Surrogate-model predictions

Compound  Theory  Remark  Result
TaP(101)/Pt2Ge3(100) interface  surrogate r2SCAN+rVV10  -  separation work 3.39 J m⁻²
Ta2Si(211)/HgCdO2(11-1) interface  surrogate r2SCAN+rVV10  this method failed a lab check: work of separation  separation work 2.93 J m⁻²
P4/mmm FePd(001) on R-3 Pd20Te7(11-20)  surrogate r2SCAN+rVV10  -  separation work 3.45 J m⁻²
IrO2(110)/LaCd(100) interface  surrogate r2SCAN+rVV10  -  separation work 4.93 J m⁻²
Ag(100)/Ca3SnO(110) interface  surrogate r2SCAN+rVV10  this method failed a lab check: work of separation  separation work 1.2 J m⁻²
Ta2N(0001)/Cu3Au(111) interface  surrogate r2SCAN+rVV10  -  separation work 4.24 J m⁻²
hexagonal C(0001)/Sr2Ru3O10(100) interface  surrogate r2SCAN+rVV10  -  separation work 0.38 J m⁻²
Sr-terminated orthorhombic perovskite-structured SrHfO3(010) covered by Rh(001)  surrogate r2SCAN+rVV10  this method failed a lab check: a work of adhesion's change between two substrates  ideal work of separation (W_sep) 1.31 J m⁻²
Ni3P(110)/YP(100) interface  surrogate r2SCAN+rVV10  -  separation work 1.94 J m⁻²
zircon-structured HfSiO4(100) covered by CuAu(101)  surrogate r2SCAN+rVV10  this method failed a lab check: a work of adhesion's change between two substrates  ideal work of separation (W_sep) 0.73 J m⁻²
Pb(100)/Nb3B2(111) interface  surrogate r2SCAN+rVV10  -  separation work 2.34 J m⁻²
Pnma GeS(100) on C2/m MgV2O6(001)  surrogate r2SCAN+rVV10  -  separation work 0.31 J m⁻²
Au(111)/La2O2S(0001) interface  surrogate r2SCAN+rVV10  this method failed a lab check: work of separation  separation work 0.81 J m⁻²
Nb3S4(10-10)/Li3Sb(110) interface  surrogate r2SCAN+rVV10  this method failed a lab check: work of separation  separation work 1.22 J m⁻²
Ag(111)/PbTi3O7(001) interface  surrogate r2SCAN+rVV10  this method failed a lab check: work of separation  separation work 0.78 J m⁻²
ScRh3(100)/HgPo(100) interface  surrogate r2SCAN+rVV10  -  separation work 2.91 J m⁻²
P6/mmm LaCu2(10-10) on I41/amd TiO2(101)  surrogate r2SCAN+rVV10  this method failed a lab check: work of separation  separation work 1.7 J m⁻²
P63/mmc Co(0001) on Fd-3m PrPt2(111)  surrogate r2SCAN+rVV10  -  separation work 3.58 J m⁻²
P4/mbm Ta3B2(100) on Fm-3m SnTe(100)  surrogate r2SCAN+rVV10  this method failed a lab check: work of separation  separation work 2.92 J m⁻²
Pt2Ge3(201)/Ti3Se4(10-10) interface  surrogate r2SCAN+rVV10  -  separation work 1.7 J m⁻²
Pd2B(101)/Ca2PI(10-14) interface  surrogate r2SCAN+rVV10  this method failed a lab check: work of separation  separation work 1.31 J m⁻²
PtCoO2(0001)/Si(111) interface  surrogate r2SCAN+rVV10  this method failed a lab check: work of separation  separation work 5.24 J m⁻²
VN(100)/Co2AlSi2(01-11) interface  surrogate r2SCAN+rVV10  -  separation work 1.67 J m⁻²
R-3 Mo3Te4(10-11) on Cmcm BaPd(010)  surrogate r2SCAN+rVV10  -  separation work 1.19 J m⁻²